- BaGd2MnSe5 [I4/mcm]: ML-r2SCAN and PBEsol+U optical permittivity ε_opt 8.6
- Ca5(BO3)3F [P4]: ML-r2SCAN meta-GGA optical permittivity ε_opt 2.89
- Mg2MnGeO5 [Ima2]: ML-HSE06, on the structure from r2SCAN+U optical permittivity ε_opt 3.28
- Sc2Ge2O7 [C2/c]: ML-r2SCANh optical permittivity ε_opt 3.38
- YIn3(BO3)4 [R32]: ML-r2SCAN meta-GGA optical permittivity ε_opt 3.35
- Li6Hf2V2SnO14 [P1]: ML-r2SCAN meta-GGA ε_∞ (r2SCAN) 3.94
- Ac8Si7GeO28 [P21]: ML-r2SCAN meta-GGA optical permittivity ε_opt 3.18
- MnFeCrO4 [Imma]: ML-r2SCAN+U and HSE06 optical permittivity ε_opt 4.81
- Na2Zn2O3 [P21/c]: ML-HSE06, on the structure from r2SCAN high-frequency dielectric constant (HSE06) 3.25
- Pa2Si2O9 [Pmmn]: ML-r2SCAN meta-GGA ε_∞ (r2SCAN) 3.37
- hexagonal LaPO4: ML-r2SCAN meta-GGA ε_∞ (r2SCAN) 2.83
- Y9Zr4Ni3O23 [P63/m]: ML-HSE06 hybrid DFT optical permittivity ε_opt 4.78
- Sc2VMo3O8 [P-1]: ML-HSE06 hybrid DFT optical permittivity ε_opt 5.79
- Na3PaAg3Bi3O10 [P4mm]: ML-HSE06, on the structure from r2SCANh high-frequency dielectric constant (HSE06) 4.71
- KGeSnF7 [Pmna]: ML-PBE0 optical permittivity ε_opt 2.25
- Np4Tl4In3ICl24 [P-1]: ML-r2SCAN+U+rVV10 and HSE06 optical permittivity ε_opt 3.58